Estimated by a model fitted to DFT

Nb on Al's site next to Zr on Al's site in θ-Al2O3 (C2/m) was studied in estimated HSE06 (remark: shallow levels aren't counted), where its transition level above valence band (0/-1) equals 5.67 eV. Interstitial K next to interstitial N in monoclinic HfO2 (P21/c) was studied in ML-HSE06 (remark: shallow levels aren't counted), where its transition level below conduction band (+2/0) equals 3.42 eV. Sb on the C site adjacent to Ga on the C site (Sb_C–Ga_C) in 4H-silicon carbide was studied in estimated HSE06 (remark: shallow levels aren't counted), where its transition level above valence band (+1/0) equals 1.13 eV.